Within ML-r2SCAN+U, Zn2VO4 (space group C2/m, monoclinic) (remark: without LO-TO splitting) is found to have a highest Γ-point phonon frequency of 719 cm⁻¹. Within ML-r2SCAN+rVV10, the Si2N2O(110) (sinoite type)/CuZn(110) interface (remark: this method failed a lab check) is found to have an ideal work of separation (W_sep) of 1.58 J m⁻². The (10-10) surface of Lu3Mg4 (space group P63/m) was studied in ML-DFT-r2SCAN, where its work function φ equals 3.48 eV. Mn2V3Cu (space group P63/mmc) was studied in ML-DFT-PBEsol, where its formation energy equals -0.02 eV atom⁻¹. Mg2ZrPt3 (space group P-3m1, trigonal) was studied in ML-DFT-r2SCAN, where its unscreened plasma frequency equals 5.56 eV. the SnSe monolayer/NiSi2(111) interface was studied in ML-r2SCAN+rVV10, where its work of separation without relaxation equals 0.98 J m⁻². TmCuB5O10 (space group P-1) was studied in ML-DFT-r2SCAN, where its hole effective mass m_h* equals 17.4 m0. Ti6CAu (space group P2_1/m, monoclinic) was studied in ML-DFT-r2SCAN, where its room-temperature resistivity equals 118 micro-ohm cm. β-(AlxGa1−x)2O3 (x = 0.25)/β-(AlxIn1−x)2O3 (x = 0.75) grown on β-Al0.25In0.5Ga1.25O3(−201) was studied in an ML model of a dielectric-dependent hybrid + spin-orbit coupling (remark: this method failed a lab check), where its E_v(first layer) - E_v(second layer) equals 0.21 eV. Within ML-r2SCAN with hybrid band edges, a-AlDyO3 on top of Si (remark: a learned potential made the glass; this method failed a lab check; 4f levels left out) is found to have an electron tunneling barrier of 1.73 eV. KPoBr6 (space group R-3m, rhombohedral) was studied in ML-DFT-HSE06, where its predicted VBM–CBM gap equals 0.00 eV. Within ML-r2SCAN+rVV10, Al/Mg site exchange in MgAl2Te4 (space group I-4, tetragonal) (charge: 0) is found to have an energy required to interchange two atoms on nearby lattice sites of 0.47 eV. amorphous Te73Ge22Se5 was studied in an ML model of a learned potential, where its density (d) equals 5.28 g cm⁻³. Within ML-DFT-r2SCAN, dilute-limit Cr incorporation in Ir (iridium) (space group Fm-3m, cubic) is found to have an enthalpy of solution from the pure element of -0.88 eV. Hg7GaIn32Se24(-121) surface (space group P1, triclinic) was studied in ML-r2SCAN+rVV10, where its surface energy γ equals 0.41 J m⁻². Within ML-r2SCAN+U, LiAl2F7 (space group P2_1/c, monoclinic) is found to have a shear modulus of elasticity of 52 GPa. Fm-3m LiBr(100) on R-3m RbHoSe2(11-20), fit 2 was studied in ML-r2SCAN+rVV10 (remark: this method failed a lab check), where its separation work equals 0.41 J m⁻². Within ML-r2SCAN+rVV10 with HSE06 band edges, Mo2C(010)/OsAs2(101) (remark: this method failed a lab check) is found to have an electron barrier height of 0.61 eV. Within ML-DFT-r2SCAN, V3Te (space group Cmcm, orthorhombic) is found to have an unscreened plasma frequency of 2.72 eV. Y2LuAl2Cr2C4 (space group P-3m1, trigonal) was studied in ML-DFT-r2SCAN, where its unscreened plasma frequency equals 2.37 eV. the Mg-ended KMgF3(001) (cubic perovskite type)/Pd(111) interface was studied in ML-r2SCAN+rVV10 (remark: this method failed a lab check), where its ideal work of separation (W_sep) equals 0.63 J m⁻². Within ML-DFT-r2SCAN, TiCu2Al on InGaAs2(110) is found to have an interface energy of 0.86 J m⁻². amorphous Hf72Si15Y13 oxynitride with 32% N was studied in ML-DFT-r2SCAN (remark: a learned potential made the glass), where its ε(0) equals 19.7. Within ML-DFT-r2SCAN, TlIO2(TeO4)·H2O(001) surface (space group P2_1/c, monoclinic) is found to have a surface energy γ of 0.23 J m⁻².